Estimates, from a fitted model

# ML-estimated high-frequency dielectric constant; ML-estimated fundamental gap [electron-volts]
AlCdSiP3: 8.7 2.3
TmScO₃: 4.11 5.9
Cs₃N: 5.7 1.0
TlH: 8.1 2.1
Rb2Eu3Zn11As10: 11.4 0.8
Fe₂InN₃: 10.1 0.69
Ga0.2In0.8Sb [F-43m]: 15.1 0.24
CdV₂S₄: 8.3 1.0
CuBi2S4 [Fd-3m]: 13.1 0.45
V₅As₇Se₃₀: 8.9 1.0
TmZnFeO₄: 4.34 2.2
Al2FeS4: 5.9 1.9
K₈Ag₂O₅: 3.11 2.8
SrHOCl: 2.77 6.4
MgPbO₃: 4.51 2.6
Sr₀.₈₅Ca₀.₁₅O: 3.48 5.6
indium dibromide (InBr₂): 4.05 3.3
indium monoxide (InO): 5.4 1.7
Na7NbIn3N7: 4.94 2.0
Ge0.5Si0.5C: 6.9 2.7
CsLuZnO₃: 3.55 4.4
CrSbTeS₂: 14.1 0.62
RbPN₂: 3.60 5.3
antimony trihydride (SbH₃): 4.32 4.2